Estimated by a model fitted to DFT

compound & method & remark & work of separation [J/m²] \\
\hline
Pm-3m ScRh3(111) on P4mm PbTiO3(100) & surrogate r2SCAN+rVV10 & this method failed a lab check: work of separation & 2 \\
orthorhombic PdF4(010) with a fcc Ni(100) overlayer & surrogate r2SCAN+rVV10 & this method failed a lab check: work of separation & 3.84 \\
orthorhombic Mg2SiO4(101) with a tetragonal BaHfN2(001) overlayer & surrogate r2SCAN+rVV10 & - & 1.71 \\
Cmcm VB(010) on Amm2 La4O4Se3(100) & surrogate r2SCAN+rVV10 & this method failed a lab check: work of separation & 1.74 \\
P63/mmc Zr(10-11) on Fm-3m LaH2(110) & surrogate r2SCAN+rVV10 & - & 1.77 \\
fcc Cu(111) with a trigonal Ti3O(10-11) overlayer & surrogate r2SCAN+rVV10 & - & 3.5 \\
Cmcm NbB(010) on I41md NbAs(001) & surrogate r2SCAN+rVV10 & - & 4.31 \\
tetragonal Nb4O5(201) with a hexagonal Co(0001) overlayer & surrogate r2SCAN+rVV10 & - & 2.76 \\
P-3m1 ZrTe2(0001) on I4/mmm Sr4P2O(101) & surrogate r2SCAN+rVV10 & this method failed a lab check: work of separation & 0.7 \\
RuAl(110)/TiAl-ended Ti3AlN(111) stack & surrogate r2SCAN+rVV10 & this method has passed no lab check, and failed one on pairs that react & 4.85 \\
CsCl-type YbIn(100) with a cubic YZn(100) overlayer & surrogate r2SCAN+rVV10 & - & 2.48 \\
orthorhombic Sr2Ge(100) with an orthorhombic AlGaN2(110) [wurtzite (10-10)] overlayer & surrogate r2SCAN+rVV10 & - & 1.52 \\
Pnnm FeAs2(010) on I-42d MgSiAs2(100) & surrogate r2SCAN+rVV10 & - & 1.29 \\
K(110) on Ga-ended Ti2GaC(0001) (211 MAX structure) & surrogate r2SCAN+rVV10 & this method has passed no lab check, and failed one on pairs that react & 0.89 \\
Be(0001)/Sc-ended ScB2(0001) stack & surrogate r2SCAN+rVV10 & this method has passed no lab check, and failed one on pairs that react & 3.23 \\
cubic ZnS(110) with a cubic CoSi2(110) overlayer & surrogate r2SCAN+rVV10 & this method failed a lab check: work of separation & 1.45 \\
orthorhombic ScGe(001) with a trigonal Co2AlSi2(0001) overlayer & surrogate r2SCAN+rVV10 & - & 2.43 \\
TiO2(110) [P42/mnm] with a fluorite-type PtIn2(110) overlayer & surrogate r2SCAN+rVV10 & this method failed a lab check: work of separation & 1.01 \\
Pt(001)/WSi2(101) stack & surrogate r2SCAN+rVV10 & this method has passed no lab check, and failed one on pairs that react & 4.76 \\
cubic BaZrO3(100) with a hexagonal ZrNi3(10-10) overlayer & surrogate r2SCAN+rVV10 & this method failed a lab check: work of separation & 2.21 \\
Pnnm CrB4(101) on I4/mmm Pa(110) & surrogate r2SCAN+rVV10 & - & 4.18 \\
trigonal SrMg2Sb2(0001) with a tetragonal Mn2Au(110) overlayer & surrogate r2SCAN+rVV10 & this method failed a lab check: work of separation & 1.31 \\
hexagonal YCu5(0001) with an orthorhombic NiSi(001) overlayer & surrogate r2SCAN+rVV10 & - & 3.2 \\
cubic SrMg(100) with a hexagonal Tc(0001) overlayer & surrogate r2SCAN+rVV10 & - & 2.43 \\